ML-r²SCAN+rVV10 with HSE06 band edges gives a Br substitutional on S in NbS3 (P21/c) (remark: further charges may be stable) a (−/0) acceptor level above the valence band of 0.66 eV. ML-DD-RSH-CAM gives a P substitutional on S in O2S (P4/mmm) (remark: further charges may be stable) a (−/0) acceptor level above the valence band of 4.07 eV. ML-r²SCAN+rVV10 with HSE06 band edges gives Ni on Sb's site in MgSnSb2 (I-42d) (remark: further charges may be stable) a (−/0) acceptor level above the valence band of 0.26 eV. ML-DFT-HSE06 gives the H interstitial in Ba8Hf6O21 (C2) (remark: further charges may be stable) a (−/0) acceptor level above the valence band of 3.46 eV.